Machine-learning estimates:

Crystal; Space group; Method; Result
Y2HfS5; Pnma; ML-r²SCAN+rVV10, without spin-orbit coupling, averaged at 300 K; ⟨mh*⟩ 0.7 m0
Ba2SbInO6; No. 225; ML-r²SCAN+U; effective hole mass 2.2 m0
KRb2CrF6; Fm-3m; ML-r²SCAN+U; effective hole mass 29 m0
C13H11N3O2S; No. 2; ML-r²SCAN+rVV10; effective hole mass 9 m0
FeSc3O6; No. 5; ML-r²SCAN+U; effective hole mass 7 m0
Er3InS6; No. 4; ML-DFT-r2SCAN; effective hole mass 1.1 m0
Fe4Sb4Se6O27; No. 15; ML-r²SCAN+U; effective hole mass 15 m0
Ba3CaU2O9; No. 164; ML-r²SCAN+U; effective hole mass 31 m0
ZnHf(SO4)3; No. 161; ML-DFT-r2SCAN; effective hole mass 8 m0
TlSc3S5; No. 12; ML-r²SCAN+rVV10; effective hole mass 0.9 m0
BaHfSi2O7; No. 5; ML-DFT-r2SCAN; effective hole mass 3.0 m0
RbVCl4; No. 15; ML-r²SCAN+U+rVV10; effective hole mass 8 m0
PrTmS3; No. 107; ML-DFT-r2SCAN; effective hole mass 0.7 m0
LiSiO(OH)3; No. 2; ML-DFT-r2SCAN; effective hole mass 10 m0
Rb2Ag2NpTe4; No. 12; ML-r²SCAN+rVV10; effective hole mass 0.9 m0
C8H19ClCsN; No. 2; ML-r²SCAN+rVV10; effective hole mass 11 m0
Bi2Po2Te; No. 166; ML-r²SCAN+rVV10; effective hole mass 0.14 m0
MgIn2WF6; No. 225; ML-r²SCAN+U; effective hole mass 5 m0
Tm2CaTe4; No. 227; ML-DFT-r2SCAN; effective hole mass 0.8 m0
ScAl2V3O12; C2; ML-DFT-r2SCAN; effective hole mass 6 m0
K2Mg(SO4)2·2H2O; No. 2; ML-DFT-r2SCAN; effective hole mass 12 m0
NH4HfSnF7; No. 53; ML-DFT-r2SCAN; effective hole mass 5 m0
CdIn2GeAsP3; No. 1; ML-r²SCAN+rVV10; effective hole mass 0.4 m0
Cs2K2Ba2MgCdSb4; No. 6; ML-r²SCAN+rVV10; effective hole mass 0.8 m0
Pb2MgCl6; No. 162; ML-r²SCAN+rVV10; effective hole mass 1.5 m0
SnNO; No. 14; ML-r²SCAN+rVV10; effective hole mass 0.8 m0
AlGa2H12C21N21; P-3m1; ML-r²SCAN+rVV10; effective hole mass 9 m0
C7H12Tc2O2; No. 4; ML-r²SCAN+rVV10; effective hole mass 22 m0
Dy6N3S4Br; C2/c; ML-DFT-r2SCAN; effective hole mass 1.6 m0
Cu2MoO6; No. 60; ML-r²SCAN+rVV10; effective hole mass 3.1 m0
Cs3RbBi2O8; No. 164; ML-DFT-r2SCAN; effective hole mass 13 m0
VOCl (vanadium oxymonochloride); No. 14; ML-r²SCAN+U; effective hole mass 10 m0